These calculated values have been blurred a little, so none is exact.

Q: What is the approximate r²SCAN ΔE (main interface site → interstitial site in bulk GaAs) for F as an interstitial at the interface of In0.5Ga0.5P on GaAs(001) (1.56×10¹⁴ per cm²)? A: about 0.24 eV.
Note on AlN on GaN(0001) with H incorporated interstitially at the interface (impurity sheet density 2.85×10¹⁴ cm⁻²): ΔE (main interface site → interstitial site in bulk GaN) with approximate r²SCAN is 0.0 eV.
The predicted relative energy E<sub>rel</sub> at the nitrogen site in the 4th atomic plane of GaN (main interface site as reference) for phosphorus occupying the nitrogen site at the boundary between the In<sub>0.25</sub>Ga<sub>0.75</sub>N layer and the underlying GaN(0001) (impurity sheet density 2.85×10¹⁴ cm⁻²), using approximate r²SCAN, is 0.4 eV.
With approximate r²SCAN, the dopant energy on the In lattice site in the second In<sub>0.25</sub>Ga<sub>0.75</sub>As atomic layer from the interface, relative to the primary interface site for Sc replacing Ga or In at the interface of In<sub>0.25</sub>Ga<sub>0.75</sub>As grown on GaAs(001) (impurity sheet density 1.56×10¹⁴ cm⁻²) is about 0.27 eV.
System: the Si<sub>0.5</sub>Ge<sub>0.5</sub>/Si(111) heterostructure with an interfacial Ge or Si atom replaced by Al (impurity sheet density 1.95×10¹⁴ cm⁻²) (remark: the alloy is an ordered stand-in); functional: approximate r²SCAN; E(Si site, 6th atomic layer of Si) − E(main interface site): about 0.36 eV.
